At the ML-r²SCAN level, CsNaCd3Se4 in Cm shows a spacing of the two lowest CBs of 1.44 eV.

According to ML-r²SCAN, F6 Ir1 K3 in C2/m, no. 12 has a spacing of the two lowest CBs of 0.05 eV.

At the ML-r²SCAN level, Al8 Ca16 Ga1 In7 O40 in P-1, no. 2 shows a spacing of the two lowest CBs of 1.11 eV.

At the ML-r²SCAN level, Cr1 N1 O9 Rb1 U1 in P21/c, no. 14 shows a spacing of the two lowest CBs of 0.00 eV.

At the ML-r²SCAN level, Ag2 In1 La1 S4 in Pmn21, no. 31 shows a spacing of the two lowest CBs of 0.48 eV.

According to ML-r²SCAN, BaCa2Si3O9 in P-43m has a spacing of the two lowest CBs of 1.09 eV.

At the ML-r²SCAN level, SrMg(SO4)2 in R-3 shows a spacing of the two lowest CBs of 1.34 eV.

According to ML-r2SCAN+rVV10, As1 Ba2 Ga1 Te5 in Cmc21, no. 36 has a spacing of the two lowest CBs of 0.33 eV.

At the ML-r²SCAN level, As1 Cu1 O9 V2 in I-4, no. 82 shows a spacing of the two lowest CBs of 0.16 eV.

According to ML-r²SCAN, Li3Ce2AuSe6 in C2/m has a spacing of the two lowest CBs of 0.01 eV.

At the ML-r2SCAN+rVV10 level, Ga1 H1 O2 in R3m, no. 160 shows a spacing of the two lowest CBs of 4.50 eV.

At the ML-r²SCAN level, O6 Si1 Ta3 in R-3m, no. 166 shows a spacing of the two lowest CBs of 0.45 eV.

According to ML-r²SCAN, Na6Mg2(CO3)4(SeO4) in Fd-3 has a spacing of the two lowest CBs of 0.31 eV.

According to ML-r2SCAN+rVV10, K4La3ErS8 in Aea2 has a spacing of the two lowest CBs of 0.06 eV.

According to ML-r²SCAN, In1 Na4 O6 Ta1 in Cmce, no. 64 has a spacing of the two lowest CBs of 0.79 eV.

At the ML-r2SCAN+rVV10 level, RbAlI4 in Pnma shows a spacing of the two lowest CBs of 0.06 eV.